Surrogate-model predictions

Formula & Space group & System & Functional & Remark & Result \\
\hline
wurtzite GaN & P63mc & Mn on Ga's site next to interstitial Cr & ML-hybrid DFT (HSE06) & - & Eb for Mn(Ga)[-] + Cr(i)[2+] → (Mn(Ga)-Cr(i))[+] (positive = bound) 1.91 eV \\
zirconium silicate & I41/amd, No. 141 & complex of a N dopant on an O site and a N dopant on an O site (N(O)–N(O)) & surrogate hybrid DFT (HSE06) & - & Eb for neutral defects (positive = bound) 1.19 eV \\
ordered Hf0.5Zr0.5O2 & Pc, No. 7 & complex of a Si dopant on a Zr site and a La dopant on a Hf site (Si(Zr)–La(Hf)), ordered arrangement of the alloy atoms & ML-hybrid DFT (HSE06) & - & Eb for neutral defects (positive = bound) 0.99 eV \\
cadmium telluride & F-43m, No. 216 & diffusion of the Zr(Cd)-V(Cd) complex, zinc-blende, q=0 & estimated DFT (r2SCAN) & - & migration barrier 1.34 eV \\
wurtzite ZnO & P63mc & Cd on Zn's site next to Cl on O's site & ML-hybrid DFT (HSE06) & - & Eb for neutral defects (positive = bound) 0.01 eV \\
2H-tungsten diselenide & P63/mmc, No. 194 & complex of a Sn dopant on a W site and a Na dopant on a W site (Sn(W)–Na(W)) & ML-hybrid DFT (HSE06) & - & Eb for neutral defects (positive = bound) 0.9 eV \\
silicon carbide & F-43m, No. 216 & diffusion of the Hf(C)-V(C) complex, 3C, q=-2 & ML-hybrid DFT (HSE06) & - & migration barrier 4.89 eV \\
germanium dioxide & P3121, No. 152 & migration of the Mn interstitial, α-quartz, q=+1 & ML-estimated DFT (r2SCAN) & - & migration barrier 0.36 eV \\
titanium carbide & Fm-3m, No. 225 & diffusion of the Ta(Ti)-V(Ti) complex, rock-salt & estimated DFT (r2SCAN) & - & migration barrier 5.49 eV \\
germanium & Fd-3m, No. 227 & diffusion of the Fe(Ge)-V(Ge) complex, diamond-cubic, q=-2 & ML-DFT (r2SCAN) & - & migration barrier 1.07 eV \\
indium oxide & Ia-3, No. 206 & migration of the Te interstitial, bixbyite, q=0 & estimated hybrid DFT (HSE06) & - & migration barrier 1.17 eV \\
tin monoxide & P4/nmm, No. 129 & migration of the S interstitial, tetragonal, q=0 & surrogate DFT (r2SCAN) & - & migration barrier 0.85 eV \\
ordered In0.5Ga0.5As & P-4m2, No. 115 & migration of the Co interstitial, ordered zinc-blende, q=0 & surrogate DFT (r2SCAN) & - & migration barrier 0.29 eV \\
hafnon (hafnium silicate) & - & complex of interstitial vanadium and a B dopant on a Si site & ML-hybrid DFT (HSE06) & - & Eb for Fermi level at the valence band maximum (positive = bound) 1.02 eV \\
monoclinic hafnium oxide & - & complex of interstitial Cr and a S dopant on an O site (Cr(i)–S(O)) & surrogate hybrid DFT (HSE06) & - & Eb for S(O)[0] + Cr(i)[-] → (S(O)-Cr(i))[-] (positive = bound) 0.62 eV \\
alpha-beryllium oxide & - & complex of interstitial Na and a Ta dopant on a Be site (Na(i)–Ta(Be)) & ML-predicted hybrid DFT (HSE06) & shallow levels aren't counted & trap level Et − Ev (+/0) 6.5 eV \\
monoclinic zirconia & P21/c, No. 14 & complex of a Sn dopant on a Zr site and a N dopant on an O site (Sn(Zr)–N(O)) & surrogate hybrid DFT (HSE06) & shallow levels aren't counted & trap level Et − Ev (5+/4+) 0.9 eV \\
rutile tin dioxide & P42/mnm, No. 136 & complex of interstitial Ni and a Mg dopant on a Sn site (Ni(i)–Mg(Sn)) & surrogate hybrid DFT (HSE06) & shallow levels aren't counted & trap level Et − Ev (+/0) 1.14 eV \\
beta-gallium oxide & C2/m, No. 12 & complex of a Te dopant on an O site and a Fe dopant on a Ga site (Te(O)–Fe(Ga)) & estimated hybrid DFT (HSE06) & - & Eb for Fe(Ga)[0] + Te(O)[+] → (Fe(Ga)-Te(O))[+] (positive = bound) 0.54 eV \\
β-silicon nitride & - & complex of an In dopant on a Si site and a C dopant on a N site (In(Si)–C(N)) & ML-predicted hybrid DFT (HSE06) & shallow levels aren't counted & trap depth Ec − Et (0/-) 3.64 eV \\
θ-Al2O3 & C2/m & Cl on O's site next to La on Al's site & ML-predicted hybrid DFT (HSE06) & shallow levels aren't counted & trap level Et − Ev (2+/+) 0.28 eV \\
α-quartz SiO2 & P3221 & Ca on Si's site next to Zn on Si's site & ML-hybrid DFT (HSE06) & shallow levels aren't counted & trap depth Ec − Et (0/-) 5.2 eV \\
cubic Y2O3 & Ia-3 & La on Y's site next to La on Y's site & surrogate hybrid DFT (HSE06) & - & Eb for La(Y)[0] + La(Y)[+] → (La(Y)-La(Y))[+] (positive = bound) 0.11 eV \\
zinc-blende Si0.5Ge0.5 & - & complex of a Se dopant on a Ge site and a C dopant on a Si site (Se(Ge)–C(Si)), ordered arrangement of the alloy atoms & ML-predicted hybrid DFT (HSE06) & - & Eb for C(Si)[0] + Se(Ge)[0] → (C(Si)-Se(Ge))[0] (positive = bound) 0.77 eV \\